Machine-learning estimates, not calculations

{"formula": "bixbyite In2O3", "sg": "Ia-3", "case": "nearest-neighbour pair of substitutional Ti on the In site and the Mn_i defect", "xc": "estimated HSE06", "binding energy associated with Ti_In(+1) + Mn_i(0) → Ti_In–Mn_i(+1) [eV]": 0.17}
{"formula": "diamond (C)", "case": "Lu_C-V_C complex", "xc": "surrogate HSE06", "defect-pair binding energy for Lu_C(0) + v_C(0) → Lu_C–v_C(0) [eV]": 9.34}
{"formula": "wurtzite BeO", "case": "Br in place of one O atom next to a V_O vacancy", "xc": "ML-estimated HSE06", "remark": "shallow levels aren't counted", "location of ε(+1/-1) above the valence band edge [eV]": 7.2}
{"formula": "3C-SiC", "sg": "F-43m", "case": "Ge_Si-Mn_i complex", "xc": "surrogate HSE06", "remark": "shallow levels aren't counted", "ε(+3/+2) above the valence band maximum [eV]": 0.12}